Estimates, from a fitted model

Each compound, then its ML-estimated lattice constant a [Å]
LaSi3 (Pm-3m) = 4.575
CSe0.02S1.98 (Pa-3) = 8.21
NaBF6 (R-3) = 6.48
K2SrCl4 (I4/mmm) = 6.84
TbOGe (P4/nmm) = 3.874
HoW6Ge5Al (P6/mmm) = 5.915
CeV2Ge20 (Fd-3m) = 10.54
Ba2LaVO6 (Fm-3m) = 8.53
RbP (I41/acd) = 9.10
YBAu3 (Pm-3m) = 5.065
TmSi2Rh2 (I4/mmm) = 4.001
Rb0.2K1.8SCl6 (Fm-3m) = 10.06
TcF4PO4 (I41/a) = 6.97
Rb3Mo2O6F3 (P63/mmc) = 6.43
Zr2Mn12P7 (P-6) = 8.01
EuTaTe3 (P63/mmc) = 6.95
RbErF4 (P-6) = 7.37
Dy6Mn(GeSe7)2 (P63) = 10.09
Mn0.4Fe0.6Pd2Sn (Fm-3m) = 6.58
Cs2SrSnS4 (I-42m) = 8.36
Sr3MnPtO6 (R-3c) = 10.00
YRb2Nb2ClO7 (P4/mmm) = 4.056
CaPt3 (Pm-3m) = 4.080
Na8CeO6 (R-3) = 6.88
K0.2784Ag0.6496Na2.07NCl6 (R-3) = 10.01
PtSn0.23Sb2.77 (Im-3) = 8.95
GdAl8SiCu4 (I4/mmm) = 8.44
Rb2Pt3OCl12 (R-3m) = 10.70
CuSbSO (P4/nmm) = 4.054
KBa4TlC4O4 (I4/mmm) = 6.80
Li6PIO5 (F-43m) = 8.40
Au3Fe20Zr6 (Fm-3m) = 7.41